Ca3BeSe4 (I-42m), (102) surface / ML-r2SCAN+rVV10 / surface formation energy 0.53 J/m^2
Cu₂CrTiO₃ (Imm2) / ML-r2SCAN+U (remark: without LO-TO splitting) / highest Γ-point phonon frequency 682 1/cm